Dy-Ti-Al compound Dy2Ti3Al9 [Cmcm, orthorhombic], interchange of one Al atom and one Ti atom, charge: 0 by ML-r2SCAN -> swap energy ΔE_swap for two nearby atoms 1.39 eV
lithium samarium yttrium telluride (LiSm2YTe5) [Fddd, orthorhombic], interchange of one Y atom and one Li atom, charge: 0 by ML-r2SCAN -> swap energy ΔE_swap for two nearby atoms 0.67 eV
CaZn2WO6 [P21/c], Ca and Zn on each other's sites, charge: 0 by ML-r2SCAN -> swap energy ΔE_swap for two nearby atoms 1.07 eV
PtGa2Se4 [I-4], Pt and Ga on each other's sites, charge: 0 by ML-r2SCAN -> swap energy ΔE_swap for two nearby atoms 1.69 eV